Surrogate-model predictions

2H-WS2 in P63/mmc, O on S's site next to Zr on W's site; ML-predicted HSE06; pair binding energy at total charge -1 0.55 eV
monoclinic HfO2 in P21/c, single As atom replacing Hf next to Ta on the Hf sublattice; ML-estimated HSE06; neutral binding energy 1.9 eV
α-quartz SiO2, Li_i interstitial next to interstitial N; estimated HSE06; energy gain upon Li_i(+1) + N_i(+2) → Li_i–N_i(+3) -1.64 eV
zinc-blende ZnSe, lanthanum substituting for zinc next to a hydrogen atom at an interstitial site; ML-estimated HSE06; energy gain upon La_Zn(+1) + H_i(+1) → La_Zn–H_i(+2) -0.17 eV
C in Fd-3m, complex of H at an interstitial site and the B_C substitutional defect at nearest-neighbour separation; ML-estimated HSE06; binding energy (positive if they attract) (B_C(-1) + H_i(-1) → B_C–H_i(-2)) -1.33 eV
4H-SiC in P63mc, Al_Si-Al_Si complex; surrogate HSE06; binding energy (positive if they attract) (Al_Si(-1) + Al_Si(-1) → Al_Si–Al_Si(-2)) -0.52 eV
2H-AlN, extra Ni atom between lattice sites immediately neighbouring Br occupying one N site; ML-estimated HSE06 (remark: shallow levels aren't counted); E(0/-1) − E_VBM 5.38 eV
monoclinic ZrO2 in P21/c, Ba on Zr's site next to interstitial Li; ML-predicted HSE06; binding energy when E_F lies at the conduction band's bottom 0.4 eV
rutile GeO2, substitutional Ti on the Ge sublattice paired with a Ge vacancy; ML-estimated HSE06 (remark: shallow levels aren't counted); location of ε(0/-1) above the valence band edge 1.6 eV
germanium, interstitial Mn beside Sn on the Ge site; ML-HSE06; binding energy for E_F pinned at mid-gap 0.11 eV
GaSb-I, Y_Ga substitutional defect and F substituting for Sb side by side; ML-estimated HSE06 (remark: shallow levels aren't counted); ε(+1/0) referenced to the valence band edge 0.21 eV
α-Al2O3, Al vacancy next to a single Be atom replacing Al; ML-HSE06 (remark: shallow levels aren't counted); +1/0 thermodynamic level below the CBM 7 eV